{"formula": "NiZr2O4", "sg": "Cmcm, No. 63", "case": "(131) surface plane", "xc": "ML-DFT-r2SCAN", "surface energy [J m⁻²]": 1.20}
{"formula": "glassy hafnium yttrium lanthanum oxynitride (Y/(Hf+Y+La) = 0.11, La/(Hf+Y+La) = 0.04, N/(N+O) = 0.16)", "xc": "ML-r²SCAN+rVV10", "remark": "a learned potential made the glass", "mass density (ρ) [g/cm3]": 9.06}